Estimated by a model fitted to DFT

crystal	functional	remark	result
film of orthorhombic PdGe(011) on tetragonal PdSe(100)	ML-estimated r²SCAN+rVV10	this method failed a lab check: work of separation	ideal work of separation (W_sep) 1.7 J/m²
I4/mcm Ta2B(101) on R-3c LaCuO3(01-12)	ML-estimated r²SCAN+rVV10	-	ideal work of separation (W_sep) 6.76 J/m²
film of hexagonal Ti₂AlC(0001) on cubic BaNbO₃(110)	ML-estimated r²SCAN+rVV10	-	ideal work of separation (W_sep) 2.57 J/m²
film of cubic ZrN(100) on cubic BaS(100)	ML-estimated r²SCAN+rVV10	this method failed a lab check: work of separation	ideal work of separation (W_sep) 0.8 J/m²
film of bcc W(100) on cubic GaAs(110)	ML-estimated r²SCAN+rVV10	this method failed a lab check: work of separation	ideal work of separation (W_sep) 3.01 J/m²
film of loellingite FeAs₂(001) on orthorhombic K₂PtS₂(011)	ML-estimated r²SCAN+rVV10	-	ideal work of separation (W_sep) 0.69 J/m²
film of monoclinic NbSb₂(20-1) on tetragonal Ba₂PbO₄(110)	ML-estimated r²SCAN+rVV10	this method failed a lab check: work of separation	ideal work of separation (W_sep) 1.24 J/m²
Ti(0001) on CaF2(110) (fluorite structure)	ML-estimated r²SCAN+rVV10	this method failed a lab check: a work of adhesion's change between two substrates	separation work 0.97 J/m²
film of cubic ErSb(100) on Td-WTe₂(001)	ML-estimated r²SCAN+rVV10	-	ideal work of separation (W_sep) 0.4 J/m²
film of hexagonal Cr₂AlC(0001) on monoclinic Nb₆C₅(11-1)	ML-estimated r²SCAN+rVV10	-	ideal work of separation (W_sep) 4.13 J/m²
film of D0a TaNi₃(001) on tetragonal WSi₂(101)	ML-estimated r²SCAN+rVV10	-	ideal work of separation (W_sep) 4.47 J/m²
C2/m NbSb2(20-1) on R-3m LiPb(10-11)	ML-estimated r²SCAN+rVV10	-	ideal work of separation (W_sep) 1.24 J/m²
film of hexagonal Co(10-10) on marcasite-type NiSb₂(010)	ML-estimated r²SCAN+rVV10	-	ideal work of separation (W_sep) 2.32 J/m²
P6/mmm CoSn(10-10) on P6/mmm LaZn5(10-10)	ML-estimated r²SCAN+rVV10	-	ideal work of separation (W_sep) 3.38 J/m²
film of tetragonal CdGeAs₂(110) on rhombohedral CsICl₂(01-12)	ML-estimated r²SCAN+rVV10	-	ideal work of separation (W_sep) 0.33 J/m²
P63/mmc Re(10-10) on P63/mmc Ta2AlC(0001)	ML-estimated r²SCAN+rVV10	-	ideal work of separation (W_sep) 6.08 J/m²
film of zircon-type NbBO₄(100) on antifluorite Li₂O(111)	ML-estimated r²SCAN+rVV10	-	ideal work of separation (W_sep) 1.32 J/m²
film of orthorhombic Cu₂SnTe₃(101) on tetragonal PdHg(110)	ML-estimated r²SCAN+rVV10	-	ideal work of separation (W_sep) 1.17 J/m²
film of orthorhombic Ti₆Ge₅(010) on cubic Ba₃SnO(100)	ML-estimated r²SCAN+rVV10	-	ideal work of separation (W_sep) 1.67 J/m²
film of orthorhombic V₆Si₅(110) on cubic LuPd(111)	ML-estimated r²SCAN+rVV10	-	ideal work of separation (W_sep) 3.15 J/m²
film of antifluorite Rh₂P(111) on cubic KBr(110)	ML-estimated r²SCAN+rVV10	this method failed a lab check: work of separation	ideal work of separation (W_sep) 0.54 J/m²
F-43m LiZnN(100) on P2/c InTaO4(11-1)	ML-estimated r²SCAN+rVV10	-	ideal work of separation (W_sep) 1.14 J/m²
film of CrB-type TaB(001) on tetragonal Y₂BiO₂(103)	ML-estimated r²SCAN+rVV10	-	ideal work of separation (W_sep) 2.01 J/m²
film of cubic Ti₂C(111) on fcc Pd(111)	ML-estimated r²SCAN+rVV10	-	ideal work of separation (W_sep) 5.78 J/m²